Tl2MgF8 in C2/m by ML-r²SCAN+rVV10 → hole mass 5.2 m_e
Mg2Al2Si2O9 in Pmma by ML-r2SCAN meta-GGA → hole mass 4.5 m_e